Compound  Space group  Case  Method  Isotropic part of the surface stress tensor (positive for tension) [N/m]
CuBSeO  I212121  (012) surface  ML-DFT-r2SCAN  0.74